the CrW/a-HfO2 interface was studied in ML-r2SCAN (remark: a learned potential made the glass; this method failed a lab check), where its eWF equals 3.91 eV.

Within ML-r2SCAN, the Al3Sn/a-HfSiO4 interface, with 2 interfacial O atoms per nm² (remark: a learned potential made the glass; this method failed a lab check) is found to have an eWF of 4.04 eV.

Within ML-r2SCAN, the crystalline Hf3BeC4/a-ZrO2 interface (remark: a learned potential made the glass; this method failed a lab check) is found to have an eWF of 3.86 eV.

the Al3Ba/a-ZrO2 interface was studied in ML-r2SCAN (remark: a learned potential made the glass; this method failed a lab check), where its eWF equals 3.57 eV.

Ti3Bi on amorphous SiO2 was studied in ML-r2SCAN (remark: a learned potential made the glass; this method failed a lab check), where its eWF equals 3.99 eV.

Within ML-r2SCAN, the crystalline NbVC2/a-Al2O3 interface (remark: a learned potential made the glass; this method failed a lab check) is found to have an eWF of 4.21 eV.

crystalline Hf3TiC4 on amorphous ZrO2 with 4.5 O/nm² between them was studied in ML-r2SCAN (remark: a learned potential made the glass; this method failed a lab check), where its eWF equals 3.49 eV.

the Mg3Cu/a-ZrO2 interface was studied in ML-r2SCAN (remark: a learned potential made the glass; this method failed a lab check), where its eWF equals 3.53 eV.